## ZrPt₃/GaSb(001)
ML-r2SCAN meta-GGA results
interfacial energy: 0.71 J/m²

## Hf₅Si₃/ZnO(0001)
ML-r2SCAN meta-GGA results
interfacial energy: -3.02 J/m²